These calculated values have been blurred a little, so none is exact

## β-Si3N4, complex of a Ge atom occupying a Si site and Mg in place of one Si atom
approximate HSE06 results
stabilization energy of the pair in Ge_Si(0) + Mg_Si(0) → Ge_Si–Mg_Si(0): -0.28 eV

## 4H-SiC, nearest-neighbour pair of one N atom in an interstitial position and the O_C substitutional defect
approximate HSE06 results
remark: O_C–N_i(0) can rearrange into a lower defect; O_C–N_i can rearrange into a lower defect; N_i can rearrange into a lower defect
association energy for O_C(+1) + N_i(-1) → O_C–N_i(0): 3.19 eV

## β-Ga2O3, F_O substitutional defect as a nearest neighbour of Fe substituting for Ga
approximate HSE06 results
energy lowering upon pairing, F_O(+1) + Fe_Ga(-1) → F_O–Fe_Ga(0): 0.79 eV

## ferroelectric orthorhombic HfO2, N_O-Ta_Hf complex
approximate HSE06 results
binding energy of the complex formed via N_O(+3) + Ta_Hf(+1) → N_O–Ta_Hf(+4): -0.08 eV

## α-Al2O3, nitrogen on the oxygen site paired with yttrium at an aluminum site
approximate HSE06 results
binding energy in the neutral charge state: 0.22 eV

## diamond (C), nearest-neighbour pair of the Al_C substitutional defect and one P atom in place of a host C atom
approximate HSE06 results
binding energy associated with Al_C(-1) + P_C(0) + e⁻ → Al_C–P_C(-2): -1.15 eV

## HfZrO4 (Pc), fluorine substituting for oxygen paired with silicon substituting for hafnium, an ordered alloy
approximate HSE06 results
remark: some electrons of F_O–Si_Hf(-2) may be the host's own; some electrons of Si_Hf(-2) may be the host's own
energy gain upon F_O(0) + Si_Hf(-2) → F_O–Si_Hf(-2): 0.95 eV

## silicon, complex of interstitial O and the Li_i defect at nearest-neighbour separation
approximate HSE06 results
complex binding energy for total charge +1: 0.34 eV

## Ge-I, Al_Ge-S_Ge pair
approximate HSE06 results
pair binding energy at total charge -1: 0.76 eV

## wurtzite GaN, Ca on Ga's site next to interstitial Li
approximate HSE06 results
binding energy for Ca_Ga(-1) + Li_i(+1) → Ca_Ga–Li_i(0): 0.97 eV

## rhombohedral LaAlO3 (R-3c), Ca at a site normally held by La and the La monovacancy side by side
approximate HSE06 results
remark: the host may rearrange around Ca_La–v_La(0)
neutral complex dissociation energy: 1.14 eV

## alpha-quartz SiO2, nearest-neighbor pair of Ge replacing a Si atom and an As_Si substitution
approximate HSE06 results
binding energy (Fermi level at mid-gap): 0.31 eV

## cubic GaAs, vacancy on the Ga sublattice with Se at a site normally held by As as its nearest neighbour
approximate HSE06 results
remark: v_Ga can rearrange into a lower defect
binding energy for E_F pinned at the conduction band's bottom: 1.33 eV

## bixbyite In2O3, substitutional Hf on the In site directly beside a vacancy left by a missing In atom
approximate HSE06 results
binding energy (positive if they attract) (Hf_In(+1) + v_In(-3) → Hf_In–v_In(-2)): 1.81 eV

## monoclinic ZrO2, Al_Zr substitution paired with a Ge_Zr substitution
approximate HSE06 results
binding energy in the neutral charge state: -0.12 eV

## C-type Y2O3, Al_Y-Zr_Y pair
approximate HSE06 results
Fermi-level-dependent binding energy at mid-gap: 0.35 eV